compound, method, remark, conduction-band offset (BaSn0.25Ti0.75O3 minus Ba0.5Sr0.5TiO3) [eV]
"Ba0.5Sr0.5TiO3/BaSn0.25Ti0.75O3 heterojunction, (001) orientation, at the in-plane lattice constant of SrTiO3", an ML model of a dielectric-dependent hybrid with spin–orbit coupling, this method failed a lab check, -0.06